Learned estimates of DFT results for real and hypothetical materials:

ML-r²SCAN+rVV10 gives Si–Se glass (56 at.% Si and 44 at.% Se) (remark: a learned potential made the glass) a formation energy of -0.18 eV/atom.

ML-r²SCAN+rVV10 predicts that a (110)-oriented surface of Rb5Th3 (space group Cmcm, No. 63) has an electron work function of 2.22 eV.

ML-r²SCANh predicts that Al2SrSiO3As2 (space group P212121, No. 19) has a high-frequency dielectric constant ε∞ of 4.46.

ML-r²SCAN+rVV10 predicts that germanium silicon titanium oxide glass (Si/(Ge+Si+Ti) = 0.13, Ti/(Ge+Si+Ti) = 0.09) (remark: a learned potential made the glass) has a formation energy of -2.00 eV/atom.

ML-r²SCAN+rVV10 with HSE06 band edges predicts that Pm-3m LuPd(110) on I4/mmm Ba2HfS4(001) (remark: this method failed a lab check) has a Schottky barrier to the conduction band of -0.82 eV.

ML-r2SCAN predicts that a (110)-oriented surface of Sn3ZnPt7Sr2 (space group I-4m2, No. 119) has a surface energy per unit area of 1.06 J/m^2.

ML-r²SCAN+rVV10 with HSE06 band edges predicts that P6/mmm LaCu2(0001) on F-43m AlP(110) (remark: this method failed a lab check) has a Schottky barrier to the conduction band of 0.62 eV.

ML-r²SCAN+U and HSE06 gives zinc rhodate (ZnRh2O4) (space group I41/amd, No. 141) a static εr of 9.6.

ML-HSE06 gives amorphous Sr38Si37Y25 oxide (remark: a learned potential made the glass) a predicted band gap including tail states of 5.22 eV.

ML-r2SCAN predicts that Sn5Rh6B2 (space group P2/m, No. 10) has a G-modulus of 69 GPa.

ML-LDA predicts that a (10-10)-oriented surface of Ti4CdH3 (space group P63/mmc, No. 194) has a surface energy per unit area of 1.79 J/m^2.

ML-r2SCAN gives a (101)-oriented surface of NiSrPN (space group P4/nmm, No. 129) a DFT-r2SCAN adsorption energy of atomic nitrogen of 0.32 eV.